Estimates from a network trained on simulations for materials that may not exist

Task: estimate the ML-r²SCAN result for Ca2CrPt3Ge4 (P-4m2).
Answer: cohesive energy 4.78 eV/atom

Q: What does ML-r²SCAN give for monoclinic Sr8La5ZnSi3AgGe2 (C2/m)?
A: The cohesive energy is 3.48 eV/atom.

Task: estimate the ML-r²SCAN result for orthorhombic ZnCa3O4 (Pmn21).
Answer: cohesive energy 5.13 eV/atom

Q: What does ML-r²SCAN give for Te6CoRh2 (I4/mmm)?
A: The cohesive energy is 3.52 eV/atom.

Task: estimate the ML-r2SCAN+rVV10 result for triclinic Ge14H15N3O4 (P-1).
Answer: cohesive energy 3.68 eV/atom

Task: estimate the ML-r²SCAN result for tetragonal AlCo4Fe2Ge (P4/mmm).
Answer: cohesive energy 4.77 eV/atom

Task: estimate the ML-r²SCAN result for orthorhombic Ag3VZr2 (Cmcm).
Answer: cohesive energy 4.12 eV/atom

Task: estimate the ML-r²SCAN result for monoclinic NaO3 (sodium ozonide) (C2/m).
Answer: cohesive energy 2.93 eV/atom

Task: estimate the ML-r²SCAN result for monoclinic SnPd8Re2 (C2/m).
Answer: cohesive energy 4.79 eV/atom

Q: What does ML-r²SCAN give for tetragonal W2Ge (I4/mcm)?
A: The cohesive energy is 6.39 eV/atom.

Task: estimate the ML-r²SCAN result for triclinic Cu3MnBr6O18 (P-1).
Answer: cohesive energy 2.90 eV/atom

Task: estimate the ML-r²SCAN result for KGaTc2O8 (P-1).
Answer: cohesive energy 4.96 eV/atom